Properties predicted by machine learning for real and hypothetical materials (not simulated directly).

With ML-DFT-r2SCAN, we obtain for a-SiO₂/(B,Mg)Ox/a-HfO₂ (B:Mg = 50:50 in the interlayer) (remark: a learned potential made the glass; this method failed a lab check; the HfO2 is largely crystalline) a threshold voltage shift of -0.281 V.
With ML-DFT-r2SCAN, we obtain for amorphous SiO2/HfO2 with an oxide layer of Zr, at 10.9×10¹⁴ cations/cm² (remark: a learned potential made the glass; this method failed a lab check; the HfO2 is largely crystalline) a threshold voltage shift of -0.091 V.
With ML-DFT-r2SCAN, we obtain for amorphous SiO2/HfO2 with an oxide layer of Pm (remark: a learned potential made the glass; this method failed a lab check; the HfO2 is largely crystalline) a threshold voltage shift of -0.546 V.
Calculations on a-SiO₂/(Be,V)Ox/a-HfO₂ (Be:V = 75:25 in the interlayer) with ML-DFT-r2SCAN (remark: a learned potential made the glass; this method failed a lab check; the HfO2 is largely crystalline) yield a threshold voltage shift of 0.089 V.
With ML-DFT-r2SCAN, we obtain for a-SiO₂/(Nb,Lu)Ox/a-HfO₂ (Nb:Lu = 75:25 in the interlayer) (remark: a learned potential made the glass; this method failed a lab check; the HfO2 is largely crystalline) a threshold voltage shift of -0.095 V.
With ML-DFT-r2SCAN, we obtain for amorphous SiO2/HfO2 with an oxide layer of 50% Ce and 50% Tl, at 10.9×10¹⁴ cations/cm² (remark: a learned potential made the glass; this method failed a lab check; the HfO2 is largely crystalline) a threshold voltage shift of -0.683 V.
With ML-DFT-r2SCAN, we obtain for a-SiO₂/(Be,Cs)Ox/a-HfO₂ (Be:Cs = 75:25 in the interlayer) (remark: a learned potential made the glass; this method failed a lab check; the HfO2 is largely crystalline) a threshold voltage shift of -0.551 V.
Calculations on a-SiO₂/(Po,Ca)Ox/a-HfO₂ (Po:Ca = 75:25 in the interlayer) with ML-DFT-r2SCAN (remark: a learned potential made the glass; this method failed a lab check; the HfO2 is largely crystalline) yield a threshold voltage shift of -0.871 V.
Calculations on a-SiO₂/(Po,Ta)Ox/a-HfO₂ (Po:Ta = 50:50 in the interlayer) with ML-DFT-r2SCAN (remark: a learned potential made the glass; this method failed a lab check; the HfO2 is largely crystalline) yield a threshold voltage shift of -0.803 V.
Calculations on a-SiO₂/(Ac,Nb)Ox/a-HfO₂ (Ac:Nb = 75:25 in the interlayer) with ML-DFT-r2SCAN (remark: a learned potential made the glass; this method failed a lab check; the HfO2 is largely crystalline) yield a threshold voltage shift of -0.502 V.
Calculations on a-SiO₂/(Rb,Mg)Ox/a-HfO₂ (Rb:Mg = 50:50 in the interlayer) with ML-DFT-r2SCAN (remark: a learned potential made the glass; this method failed a lab check; the HfO2 is largely crystalline) yield a threshold voltage shift of -1.316 V.
With ML-DFT-r2SCAN, we obtain for a-SiO₂/(Al,Mg)Ox/a-HfO₂ (interlayer with Al:Mg = 50:50 and 10.9×10¹⁴ cations cm⁻²) (remark: a learned potential made the glass; this method failed a lab check; the HfO2 is largely crystalline) a threshold voltage shift of -0.129 V.
Calculations on amorphous SiO2/HfO2 with an oxide layer of Ga, at 10.9×10¹⁴ cations/cm² with ML-DFT-r2SCAN (remark: a learned potential made the glass; this method failed a lab check; the HfO2 is largely crystalline) yield a threshold voltage shift of 0.134 V.
Calculations on a-SiO₂/(B,P)Ox/a-HfO₂ (B:P = 50:50 in the interlayer) with ML-DFT-r2SCAN (remark: a learned potential made the glass; this method failed a lab check; the HfO2 is largely crystalline) yield a threshold voltage shift of -0.355 V.
With ML-DFT-r2SCAN, we obtain for a-SiO₂/(Tc,U)Ox/a-HfO₂ (Tc:U = 50:50 in the interlayer) (remark: a learned potential made the glass; this method failed a lab check; the HfO2 is largely crystalline) a threshold voltage shift of -0.232 V.
With ML-DFT-r2SCAN, we obtain for SiO₂/HfO₂ (amorphous, dipole layer: Yb oxide) (remark: a learned potential made the glass; this method failed a lab check; the HfO2 is largely crystalline) a threshold voltage shift of -0.253 V.
Calculations on a-SiO₂/(Li,Rb)Ox/a-HfO₂ (Li:Rb = 50:50 in the interlayer) with ML-DFT-r2SCAN (remark: a learned potential made the glass; this method failed a lab check; the HfO2 is largely crystalline) yield a threshold voltage shift of -1.609 V.
With ML-DFT-r2SCAN, we obtain for a-SiO₂/(Al,Ba)Ox/a-HfO₂ (Al:Ba = 75:25 in the interlayer) (remark: a learned potential made the glass; this method failed a lab check; the HfO2 is largely crystalline) a threshold voltage shift of -0.402 V.
With ML-DFT-r2SCAN, we obtain for a-SiO₂/(Ho,B)Ox/a-HfO₂ (Ho:B = 75:25 in the interlayer) (remark: a learned potential made the glass; this method failed a lab check; the HfO2 is largely crystalline) a threshold voltage shift of -0.279 V.
Calculations on a-SiO₂/(Dy,Ge)Ox/a-HfO₂ (Dy:Ge = 75:25 in the interlayer) with ML-DFT-r2SCAN (remark: a learned potential made the glass; this method failed a lab check; the HfO2 is largely crystalline) yield a threshold voltage shift of -0.312 V.
With ML-DFT-r2SCAN, we obtain for amorphous SiO2/HfO2 with an oxide layer of 50% Dy and 50% Ra, at 10.9×10¹⁴ cations/cm² (remark: a learned potential made the glass; this method failed a lab check; the HfO2 is largely crystalline) a threshold voltage shift of -0.767 V.
Calculations on amorphous SiO2/HfO2 with an oxide layer of 75% B and 25% V with ML-DFT-r2SCAN (remark: a learned potential made the glass; this method failed a lab check; the HfO2 is largely crystalline) yield a threshold voltage shift of -0.163 V.
With ML-DFT-r2SCAN, we obtain for amorphous SiO2/HfO2 with an oxide layer of 75% Sr and 25% Tc (remark: a learned potential made the glass; this method failed a lab check; the HfO2 is largely crystalline) a threshold voltage shift of -0.868 V.
With ML-DFT-r2SCAN, we obtain for a-SiO₂/(Rb,Sn)Ox/a-HfO₂ (Rb:Sn = 75:25 in the interlayer) (remark: a learned potential made the glass; this method failed a lab check; the HfO2 is largely crystalline) a threshold voltage shift of -1.622 V.